Ta3Ba/a-Al2O3 stack, interfacial oxygen 4.5 nm⁻² | ML-DFT-r2SCAN (remark: a learned potential made the glass) | work of separation with slabs frozen at the interface geometry 1.96 J m⁻²